Calculated results with some random noise added

approximate HSE06 predicts that F on O's site next to a vacancy of Al in alpha-Al2O3 [R-3c] (remark: F_O–v_Al(+3) can rearrange into a lower defect; the host may rearrange around F_O–v_Al(+3); v_Al(+3) can rearrange into a lower defect; the host may rearrange around v_Al(+3); v_Al can rearrange into a lower defect) has a binding energy evaluated at the valence band's top of -0.24 eV.
approximate HSE06 gives F substituting for C paired with N in place of one C atom in 4H-SiC (remark: F_C–N_C(+4) may not be converged) a transition level above valence band (+4/+2) of 0.76 eV.
approximate HSE06 predicts that a nitrogen atom occupying an oxygen site next to tin on the indium site in crystalline InGaZnO4, with Ga and Zn ordered in rows has a binding energy for N_O(-1) + Sn_In(+1) → N_O–Sn_In(0) of 0.78 eV.
approximate HSE06 predicts that Si replacing a La atom beside F at an O site in hexagonal La2O3 (remark: a level of F_O(0) may be missing) has a neutral binding energy of 1.06 eV.